Estimated by a model fitted to DFT

{"formula": "zinc-blende GaP", "sg": "F-43m", "case": "Zr substituting for Ga beside In at a Ga site", "xc": "estimated HSE06", "remark": "shallow levels aren't counted", "0/-1 level relative to the VBM [eV]": 2.17}